Properties predicted by machine learning for real and hypothetical materials (not calculations)

ML-DFT-r2SCAN gives Ca$_2$RhPd$_3$Cr$_4$ in No. 156 a shear modulus G of 36 GPa.